These calculated values have been blurred a little, so none is exact

hexagonal GaN, indium–silicon complex (In(Ga)–Si(Ga)) by approximate HSE06 hybrid DFT -> pair binding energy for neutral pair from neutral constituents (positive if bound) -0.24 eV
wurtzite AlN (P6₃mc), Heᵢ diffusion, neutral by approximate HSE06 hybrid DFT -> migration energy (Em) parallel to [0 0 1] 1.82 eV
monoclinic ZrO₂, carbon-for-oxygen substitution by approximate HSE06 hybrid DFT (remark: C_O(+6) may not be converged; the host may rearrange around C_O(+4)) -> charge-state transition level (6+/4+) referenced to the VBM 2.59 eV